Estimates for ideal, clean interfaces

Ni(001) in contact with CaMoO4(001) by estimated r2SCAN+rVV10 (remark: this method failed a lab check: a work of adhesion's change between two substrates) → separation work 1.31 J/m2
ScTe(10-10) [P63/mmc] on a MgI2(0001) [P-3m1] substrate by estimated r2SCAN+rVV10 (remark: this method failed a lab check: work of separation) → ideal work of separation (W_sep) 0.17 J/m2
Pbam Y4C5(100) on Pm-3m HfIr3(110) by estimated r2SCAN+rVV10 → ideal work of separation (W_sep) 3.28 J/m2
BaAg5(0001) [P6/mmm] on a ScNi2(111) [Fd-3m] substrate by estimated r2SCAN+rVV10 → ideal work of separation (W_sep) 2.72 J/m2
Be(0001) in contact with Ta-terminated TaB2(0001) by estimated r2SCAN+rVV10 (remark: this method has passed no lab check, and failed one on pairs that react) → separation work 4.52 J/m2
I4/mmm Ba2SnO4(001) on I41/amd Mg2NF(001) by estimated r2SCAN+rVV10 → ideal work of separation (W_sep) 1.53 J/m2
TaO2(101) [P42/mnm] on a Th(110) [Fm-3m] substrate by estimated r2SCAN+rVV10 → ideal work of separation (W_sep) 2.03 J/m2
Ti3InN(100) [Pm-3m] on a ZrAl3(001) [I4/mmm] substrate by estimated r2SCAN+rVV10 → ideal work of separation (W_sep) 3.97 J/m2
MoS2(0001) [R3m] on a BaTiSi3O9(0001) [P-6c2] substrate by estimated r2SCAN+rVV10 → ideal work of separation (W_sep) 0.35 J/m2
LaZn5(10-10) [P6/mmm] on an YB4(100) [P4/mbm] substrate by estimated r2SCAN+rVV10 → ideal work of separation (W_sep) 2.47 J/m2
Ce(001) in contact with TaN-terminated Ta2N(10−11) by estimated r2SCAN+rVV10 (remark: this method has passed no lab check, and failed one on pairs that react) → separation work 3.08 J/m2
Fm-3m Cu(100) on P42/mmc PtS(101) by estimated r2SCAN+rVV10 (remark: this method failed a lab check: work of separation) → ideal work of separation (W_sep) 2.24 J/m2